Wherever a method is named below, the value is a machine-learned estimate of what it would give, not a calculation or measurement. Some random noise has been added.

For the neutral-interstitial binding energy for Ag at an interstitial site attached to the SV complex in silicon, the ML-HSE06 value is 4.0 eV.
For reference, the ML-r2SCAN best-site segregation energy (interface minus semiconductor interior) for substitutional Al on the Si site where amorphous Sc0.6La0.4O1.5 meets Si(001) (remark: an idealized interface; a learned potential made the glass) is -0.7 eV.
If you need the binding energy for a complex of one Li atom in an interstitial position and the Cu-on-Ge substitution at nearest-neighbour separation in SiGe (remark: all defects neutral), ML-HSE06 gives 1.66 eV.
System: the Co interstitial and H on a host lattice site on neighbouring sites in Ge; functional: ML-HSE06; defect-pair binding energy (all species neutral, positive for attraction): 2.53 eV.
